{"compound": "Ru2NbMg", "space_group": "R-3m, #166", "method": "ML-DFT-r2SCAN", "interband ε2 (1.5 eV)": 22}